Formula; Space group; Functional; Estimated E_gap [eV]
C₁₂H₉CdN₃O₄; P1̄, no. 2; ML-HSE; 4.09
PbMgS₂; P2₁/c, no. 14; ML-HSE; 2.48